Learned estimates of DFT results for materials that may not exist (not first-principles results)

Compound  Space group  Case  Theory  Remark  Result
orthorhombic LaMg6Ta2Ti2Ir10  Ima2  -  ML-r2SCAN  -  estimated VBM–CBM gap 0.00 eV
La2MgO4  P21/c  -  ML-r2SCAN  -  static k value 26.0
amorphous TiGaOx (Ti:Ga = 91:9)  -  -  ML-r2SCAN+rVV10  a learned potential made the glass  Young's modulus (Y) 123 GPa
SrIr5  Pnma  (101) surface  ML-r2SCAN  -  workfunction 3.23 eV
tetragonal Li14MgSi4  I-42d  -  ML-r2SCAN  -  hole effective mass mh* 0.49 m0
R-3m AgInO2(01-12) on P4mm BaTiO3(100)  -  -  ML-r2SCAN+rVV10  this method failed a lab check  ideal work of separation 1.40 J/m²
bct In(001)/tetragonal TaMoN(001) interface  -  -  ML-r2SCAN+rVV10  this method failed a lab check  ideal work of separation 1.16 J/m²
rhombohedral HgIn(11-20)/orthorhombic Sb2S3(100)  -  -  ML-r2SCAN+rVV10 with HSE06 band edges  this method failed a lab check  n-type barrier height 0.26 eV
monoclinic YAc3S6 (30-1)  P21/m  -  ML-r2SCAN+rVV10  -  surface energy σ 0.78 J/m²
rhombohedral Y2Cu3ZnGa4  R-3m  -  ML-r2SCAN  -  bare plasma frequency ωpl 5.61 eV
β-Al0.75In0.25GaO3/β-AlGaO3 on β-Al0.5Ga1.5O3(010)  -  -  an ML model of a dielectric-dependent hybrid+SOC  this method failed a lab check  ΔEv (β-Al0.75In0.25GaO3 relative to β-AlGaO3) 0.04 eV
crystalline W3TcC4 in contact with a-HfO2, with 2 interfacial O atoms per nm²  -  -  ML-r2SCAN  a learned potential made the glass; this method failed a lab check  effective workfunction Φ_eff 4.84 eV
BaSr in contact with a-HfO2  -  -  ML-r2SCAN  a learned potential made the glass  rigid work of separation 2.41 J/m²
tetragonal ScGaSi3  I4mm  -  ML-PBEsol  -  modulus of elasticity in shear 31.1 GPa
rhombohedral In4TlCl5  R3m  -  ML-r2SCAN+rVV10  -  hole effective mass mh* 0.67 m0
In0.1875Al0.75Ga0.0625As/Al0.125Ga0.875As0.1875P0.8125 heterostructure grown on GaAs(110)  -  -  ML-HSE06+SOC  this method failed a lab check  ΔEc (Al0.125Ga0.875As0.1875P0.8125 relative to In0.1875Al0.75Ga0.0625As) 0.04 eV
AuPb2/InAlAs2(001)  -  -  ML-r2SCAN  -  interfacial energy γ 0.62 J/m²
monoclinic Mg4AgGe4Ir4Pt  C2/m  -  ML-r2SCAN  -  bare plasma frequency ωpl 3.81 eV
Al0.6875Ga0.3125As0.75Sb0.25/Al0.125Ga0.875As0.125P0.875 heterostructure grown on GaAs(001)  -  -  ML-HSE06+SOC  this method failed a lab check  ΔEv (Al0.6875Ga0.3125As0.75Sb0.25 relative to Al0.125Ga0.875As0.125P0.875) 0.39 eV
PdAg2  Fm-3m  (211) surface  ML-r2SCAN  -  workfunction 4.50 eV
VB2 on InGaAs2(001)  -  -  ML-r2SCAN with HSE06 band edges  this method failed a lab check  n-type barrier height -0.12 eV
triclinic C8H9BO5  P-1  V_B  ML-DD-RSH-CAM  further charges may be stable  charge-state transition level (0/-1) referenced to the VBM 3.27 eV
Y(0001) on Si2N2O(110) (sinoite structure)  -  -  ML-r2SCAN+rVV10  this method failed a lab check  ideal work of separation 2.78 J/m²
monoclinic SmTa3O9 (001)  P21/m  from the bulk band edges  ML-HSE06  4f levels left out  ionization potential (IP) 7.58 eV